{"formula": "Fd-3m YNi2(111) on R-3m GeSb2Te4(0001)", "xc": "ML-r²SCAN+rVV10 with HSE06 band edges", "remark": "this method failed a lab check", "electron barrier [eV]": 0.03}
{"formula": "ZrTe₃(101̄)/Nb₂O₅(100) stack", "xc": "ML-r²SCAN+rVV10 with HSE06 band edges", "remark": "this method failed a lab check", "electron barrier [eV]": 0.27}
{"formula": "Im-3m Na(100) on F-43m GaSb(100)", "xc": "ML-r²SCAN+rVV10 with HSE06 band edges", "remark": "this method failed a lab check", "electron barrier [eV]": 0.33}
{"formula": "R-3m PtTe(0001) on F-43m SiC(110)", "xc": "ML-r²SCAN+rVV10 with HSE06 band edges", "remark": "this method failed a lab check", "electron barrier [eV]": 0.61}
{"formula": "P63/mmc Ti2GaC(0001) on Cmcm InBr(110)", "xc": "ML-r²SCAN+rVV10 with HSE06 band edges", "remark": "this method failed a lab check", "electron barrier [eV]": 0.58}
{"formula": "Zr(101̄0)/Cu₂HgGeS₄(001) stack", "xc": "ML-r²SCAN+rVV10 with HSE06 band edges", "remark": "this method failed a lab check", "electron barrier [eV]": 0.53}
{"formula": "PrCd(100)/Sb₂Te₂Se(0001) stack", "xc": "ML-r²SCAN+rVV10 with HSE06 band edges", "remark": "this method failed a lab check; 4f levels left out", "electron barrier [eV]": -0.20}
{"formula": "NiAl(110)/KYS₂(101̄4) stack", "xc": "ML-r²SCAN+rVV10 with HSE06 band edges", "remark": "this method failed a lab check", "electron barrier [eV]": 1.01}
{"formula": "Cmcm CrB(010) on P-3m1 MgAl2C2(0001)", "xc": "ML-r²SCAN+rVV10 with HSE06 band edges", "remark": "this method failed a lab check", "electron barrier [eV]": 1.42}
{"formula": "Al(110)/Ca₂Sn(100) stack", "xc": "ML-r²SCAN+rVV10 with HSE06 band edges", "remark": "this method failed a lab check", "electron barrier [eV]": 0.26}
{"formula": "NbAs(001)/Cu₂ZnSiTe₄(103) stack", "xc": "ML-r²SCAN+rVV10 with HSE06 band edges", "remark": "this method failed a lab check", "electron barrier [eV]": 0.61}
{"formula": "Pm-3m TmTl(100) on R-3m RbTmO2(10-14), fit 3", "xc": "ML-r²SCAN+rVV10 with HSE06 band edges", "remark": "this method failed a lab check; 4f levels left out", "electron barrier [eV]": 0.43}
{"formula": "I4/mcm Cr5B3(001) on R-3c IrF3(0001)", "xc": "ML-r²SCAN+rVV10 with HSE06 band edges", "remark": "this method failed a lab check", "electron barrier [eV]": 1.71}
{"formula": "RuB₂(110)/Si(111) stack", "xc": "ML-r²SCAN+rVV10 with HSE06 band edges", "remark": "this method failed a lab check", "electron barrier [eV]": 0.55}
{"formula": "R-3m Pt3Te4(0001) on P-3m1 CaO2H2(0001)", "xc": "ML-r²SCAN+rVV10 with HSE06 band edges", "remark": "this method failed a lab check", "electron barrier [eV]": 4.71}
{"formula": "CaAg(010)/AlGaN₂(010) [wurtzite (10-10)] stack, lattice match 2", "xc": "ML-r²SCAN+rVV10 with HSE06 band edges", "remark": "this method failed a lab check", "electron barrier [eV]": 2.02}